A fitted model's guesses (not first-principles results):

[ML-r²SCAN] Rb3ZrF8 (I-42m), calculated at 300 K: isotopically pure κph = 0.8 W m⁻¹ K⁻¹
[ML-r²SCAN] RuSbTe (P2_1), calculated at 300 K: isotopically pure κph = 17 W m⁻¹ K⁻¹
[ML-r²SCAN] Be9Co2NiSe12 (P-4m2), calculated at 300 K: isotopically pure κph = 37 W m⁻¹ K⁻¹
[ML-r2SCAN+rVV10] Cu2MnGeSe4 (I-42m), calculated at 300 K: isotopically pure κph = 5 W m⁻¹ K⁻¹